Surrogate-model predictions

Crystal & Space group & System & Method & Remark & Result \\
\hline
zinc-blende SiGe & F-43m & C on the Si site paired with Zn at a Si site, an ordered alloy & surrogate HSE06 & - & binding energy (positive if they attract) (C_Si(0) + Zn_Si(0) → C_Si–Zn_Si(0)) 0.21 eV \\
SiC & P63mc & O interstitial carrying total charge +2, 4H & ML-r2SCAN & - & activation energy for migration 2.91 eV \\
ZnS & - & diffusing La interstitials, q = +3, zinc-blende & surrogate r2SCAN & - & activation energy for migration 1.47 eV \\
wurtzite ZnO & - & substitutional N on the O sublattice paired with interstitial K & ML-estimated HSE06 & - & Fermi-level-dependent binding energy at the valence band's top -1.07 eV \\
wurtzite GaN & - & Cl on the N sublattice in the first coordination shell of the C interstitial & ML-HSE06 & - & binding energy (positive if they attract) (Cl_N(+2) + C_i(0) → Cl_N–C_i(+2)) -0.06 eV \\
bixbyite In2O3 & - & complex of substitutional sulfur on the oxygen sublattice and interstitial nickel & ML-estimated HSE06 & - & equilibrium binding energy at mid-gap -0.23 eV \\
HfZrO4 & Pc & C_Zr-Co_i complex, an ordered alloy & ML-HSE06 & shallow levels aren't counted & transition level above valence band (+5/+4) 0.69 eV \\
CuAu-I ordered InGaAs2 & P-4m2 & Mo on In's site next to interstitial Cu, an ordered alloy & ML-HSE06 & - & binding energy when E_F lies at mid-gap -0.04 eV \\
alpha-quartz SiO2 & - & complex of Na at a Si site and a Sn_Si substitution & estimated HSE06 & shallow levels aren't counted & thermodynamic 0/-1 level above the valence band 1.84 eV \\
monoclinic Ga$_2$O$_3$ & - & Ge atom occupying a Ga lattice site next to an interstitial vanadium atom & ML-DFT-HSE06 & shallow levels aren't counted & (+4/+3) defect level above the top of the valence band 1.67 eV \\
monoclinic ZrO2 & - & nearest-neighbour configuration of a single O vacancy and Re occupying one Zr site & surrogate HSE06 & - & binding energy of the pair in charge state -2 1.24 eV \\
La2O3 & P-3m1 & diffusing S interstitials in the 0 charge state, hexagonal & surrogate r2SCAN & - & diffusion barrier 0.88 eV \\